Surrogate-model predictions

estimated HSE06 predicts that a gallium atom occupying a zinc site paired with a molybdenum atom occupying a zinc site in wurtzite ZnO has a neutral-state association energy of -0.26 eV.

estimated HSE06 predicts that substitutional P on the Si site as a nearest neighbour of Ga occupying one Si site in hafnon, HfSiO4 (remark: shallow levels aren't counted) has a ε(-2/-4) referenced to the valence band edge of 6.76 eV.

ML-predicted HSE06 gives Li replacing a Zn atom beside an As atom occupying an In site in crystalline InGaZnO4, with Ga and Zn ordered in rows an energy lowering upon pairing, As_In(0) + Li_Zn(-1) → As_In–Li_Zn(-1) of 0.13 eV.

surrogate HSE06 predicts that the Ca-on-Ga substitution immediately neighbouring a single Al atom replacing Ga in CuAu-type InGaAs2 (an ordered alloy) has an energy released by the reaction Al_Ga(0) + Ca_Ga(-1) → Al_Ga–Ca_Ga(-1) of -0.02 eV.

estimated HSE06 predicts that the Si_As-N_i pair in zinc-blende GaAs has a reaction energy gain for Si_As(-1) + N_i(-1) → Si_As–N_i(-2) of -0.12 eV.

ML-estimated HSE06 gives the Sb-on-Zr substitution next to Na at a site normally held by Zr in monoclinic ZrO2 (remark: shallow levels aren't counted) a E(-2/-4) − E_VBM of 4.12 eV.

ML-estimated HSE06 predicts that the C_Si substitutional defect as a nearest neighbour of Zn at a site normally held by Si in α-quartz SiO2 has an energy lowering upon pairing, C_Si(+1) + Zn_Si(0) → C_Si–Zn_Si(+1) of 1.33 eV.

ML-HSE06 predicts that C on Be's site next to Mg on Be's site in wurtzite BeO has a binding energy for C_Be(-2) + Mg_Be(0) → C_Be–Mg_Be(-2) of 1.1 eV.

ML-HSE06 gives one Ni atom in place of a host Hf atom with an extra O atom between lattice sites as its nearest neighbour in m-HfO2 a reaction energy gain for Ni_Hf(-3) + O_i(-2) → Ni_Hf–O_i(-5) of -0.59 eV.

ML-estimated HSE06 gives the C_N-Si_B pair in hexagonal BN a pair binding energy for a Fermi level at the conduction band's bottom of -0.38 eV.

ML-HSE06 gives a nearest-neighbor pair of a Co atom at an interstitial site and interstitial Cl in silicon a defect-pair binding energy for Cl_i(0) + Co_i(+1) → Cl_i–Co_i(+1) of 0.5 eV.

ML-HSE06 gives the As_O substitutional defect and the O vacancy side by side in cubic CeO2 (remark: shallow levels aren't counted) a ε(+5/+3) above the valence band maximum of 1.47 eV.